Surrogate-model predictions for possibly hypothetical materials.

rhombohedral Se2 Sr1 Te1 (space group R-3, #148) by ML-r²SCAN + SOC -> valence spin splitting coefficient α 0.000 eV Å
C10H18P2Hg (space group C2/c) by ML-r²SCAN + SOC -> valence spin splitting coefficient α 0.000 eV Å
tetragonal Au1 Ca2 In3 O8 (space group I41/amd, #141) by ML-r²SCAN + SOC -> valence spin splitting coefficient α 0.000 eV Å
Ba3Zr3Ge6W3N20 (space group P21/m) by ML-r²SCAN + SOC -> valence spin splitting coefficient α 0.000 eV Å
monoclinic Nb1 O5 V1 (space group P21/c, #14) by ML-r²SCAN + SOC -> valence spin splitting coefficient α 0.000 eV Å
tetragonal Al1 In1 S4 Sr1 (space group P4/nbm, #125) by ML-r²SCAN + SOC -> valence spin splitting coefficient α 0.000 eV Å
monoclinic ordered RbMg0.5Zn0.5P (space group P21, #4) by ML-r²SCAN + SOC -> valence spin splitting coefficient α 0.084 eV Å
triclinic As2 Ge12 H28 N4 O2 (space group P-1, #2) by ML-r²SCAN + SOC -> valence spin splitting coefficient α 0.000 eV Å